Machine-learning estimates, not calculations

a film of cubic CoSi2(110) on cubic SrSe(100) was studied in ML-r2SCAN+rVV10 (remark: this method failed a lab check: work of separation), where its work of separation equals 0.78 J/m². a film of tetragonal CoSn2(110) on hexagonal Sr(10-11) was studied in ML-r2SCAN+rVV10, where its work of separation equals 1.95 J/m². Within ML-r2SCAN+rVV10, Pbam Ti9Se2(010) on P213 OsSi(100) (remark: this method failed a lab check: work of separation) is found to have a work of separation of 3.63 J/m². Within ML-r2SCAN+rVV10, a film of rhombohedral Ni3S2(10-11) on tetragonal NbAs(103) is found to have a work of separation of 1.29 J/m².